Neural-network predictions for possibly hypothetical materials.

Calculations on Ta3Au2N [P4132] with ML-DFT (r2SCAN) yield a speed of sound (longitudinal) of 4.71 km s⁻¹.
With ML-r2SCAN+U, we obtain for TiHf3O8 [#186] a phonon free energy at 200 K of 58.3 meV atom⁻¹.
Calculations on Mn2SiSbSe6 [P-1] with ML-r2SCAN+rVV10 yield an estimated smallest direct gap of 1.16 eV.
Calculations on Rh3Pt3NiMg [#123] with ML-DFT (r2SCAN) yield a minimum unscreened plasma frequency of 4.26 eV.
With ML-r2SCAN+rVV10, we obtain for Cs6SCl4 [#167] an estimated smallest direct gap of 2.54 eV.
With ML-r2SCAN shifted to the HSE06 gap, we obtain for Ba3TeO5Cl2 [#63] a birefringence (λ = 589 nm) of 0.026.
With ML-DFT (r2SCAN), we obtain for InCu5Ag7 [#44] a lightness in the CIE L*a*b* color space of 90.1.
With ML-DFT (r2SCAN), we obtain for Sc2AgGe2 [C2/m] a bare conduction-electron plasma energy Ep of 2.69 eV.
With ML-DFT (r2SCAN), we obtain for PtCo4Zn8Al4La2 [#8] an elastic constant C13 of 60 GPa.
With ML-r2SCAN+rVV10, we obtain for Pb2MgBaCs2Se5 [#156] a specific heat at constant volume at 298 K of 0.215 kJ/(kg K).
Calculations on MnGe6N8 [#44] with ML-DFT (r2SCAN) yield an electron polaron binding energy of 68 meV.
Calculations on Ca4La2Mg6In14Sn7 [C2/m] with ML-DFT (r2SCAN) yield an ε″ (interband, 1 eV) of 54.2.
Calculations on Ta2Zr2BeCu2O12 [#48] with ML-r2SCAN+U yield an energy by which FM order is favored over the best competing order of -4 meV per magnetic atom.
With ML-DFT (r2SCAN), we obtain for Y8Ag3Ge6Pt2Pb [#164] a total density of states (TDOS) at EF of 0.320 per eV per atom.
With ML-DFT (r2SCAN), we obtain for Pt6Pd5Ni [#71] a resistivity × MFP along the best axis of 6.70 ×10⁻¹⁶ Ω m².
With ML-DFT (r2SCAN), we obtain for Au9ErY2 [#216] a universal anisotropic index of 0.32.